Surrogate-model predictions

alpha-quartz SiO2 [P3221], Cd on Si's site next to P on Si's site
functional: ML-predicted HSE06
remark: shallow levels aren't counted
ε(0/-1) − E_V: 2.04 eV

ferroelectric orthorhombic HfO2, lutetium replacing a hafnium atom next to a C_i interstitial
functional: estimated HSE06
remark: shallow levels aren't counted
+3/0 thermodynamic level (from VBM): 3.32 eV

α-aluminium oxide, pair made of hydrogen in an interstitial position and vanadium in an interstitial position
functional: ML-predicted DFT-HSE06
remark: shallow levels aren't counted
transition level above valence band (+4/+3): 1.91 eV

Hf0.5Zr0.5O2 in hafnia's polar orthorhombic form, with Hf and Zr in alternate (001) planes, Zn on Zr's site next to interstitial K
functional: ML-estimated HSE06
remark: shallow levels aren't counted
ε(+1/0) − E_V: 0.94 eV

4H-SiC [P63mc], Cr_i defect in the first coordination shell of Ag at a site normally held by C
functional: surrogate HSE06
remark: shallow levels aren't counted
E(-1/-2) − E_VBM: 2.85 eV